Surrogate-model predictions (not first-principles results)

compound  symmetry  method  electrical resistivity at 300 K [μΩ cm]
Sr8In2Al  Immm, No. 71  ML-r2SCAN meta-GGA  98
Sc5Ti3P8  R-3m, No. 166  ML-DFT (PBEsol)  17.8
Tm3RuZn2  P-3m1, No. 164  ML-r2SCAN meta-GGA  27.2
Be4Al  P2_13, No. 198  ML-r2SCAN meta-GGA  11.4
MgGaAs  P6_3/mmc, No. 194  ML-PBEsol with spin–orbit coupling  61
TiMn3Al10Cu2  P-6m2, No. 187  ML-r2SCAN meta-GGA  42.8
MoNiP  P-62m  ML-r2SCAN meta-GGA  109
FeIr4  R-3m, No. 166  ML-DFT (PBEsol)  10.3
Li2LaPt3  P6/mmm, No. 191  ML-r2SCAN meta-GGA  20.7
Ca2Mn2N3  C2/m, No. 12  ML-r2SCAN meta-GGA  87
SrGa  Cmcm, No. 63  ML-r2SCAN meta-GGA  57
Ca2Ta3FeSnIr3  R-3m, No. 166  ML-r2SCAN meta-GGA  75
GaNi5  Cmmm, No. 65  ML-DFT (PBEsol)  5.7
Hf3Ni4Si2  P-62m, No. 189  ML-r2SCAN meta-GGA  57
MAX-phase Hf2GeC  -  ML-r2SCAN meta-GGA  19.5
Rh3MgRu2  P4/mmm  ML-r2SCAN meta-GGA  14.4
AgCd5  Cm, No. 8  ML-r2SCAN meta-GGA  6.1
BaYPt2  P4/mmm, No. 123  ML-r2SCAN meta-GGA  14.7
Ca3Zn11  Immm, No. 71  ML-r2SCAN meta-GGA  22.6
Ba3V2Ga6Pd9  P-3m1, No. 164  ML-PBEsol with spin–orbit coupling  86
SrSn2Nb2  I4/mmm, No. 139  ML-r2SCAN meta-GGA  52
Ru8Ge  I4/mmm, No. 139  ML-DFT (PBEsol)  33.2
Ca2Zn10PdAu3  Pbam  ML-r2SCAN meta-GGA  22.1
YTa4Pd5  P4/mmm  ML-r2SCAN meta-GGA  21.5
Au8Al  I4/mmm, No. 139  ML-r2SCAN meta-GGA  8.5
Gd3Mn3Si2Ge  P3m1, No. 156  ML-DFT (PBEsol)  156
La3Ni7Si4  C2/m, No. 12  ML-DFT (PBEsol)  102
Ba2Ca3La3In12Ru3  Pm  ML-r2SCAN meta-GGA  106
Tl3Si3Ru10Rh5  I4_1md, No. 109  ML-r2SCAN meta-GGA  56
Mg4ZnSn  R-3m, No. 166  ML-r2SCAN meta-GGA  19.5
MnGe  C2/m, No. 12  ML-r2SCAN meta-GGA  72
Cu2ZrTi  Fm-3m, No. 225  ML-r2SCAN meta-GGA  54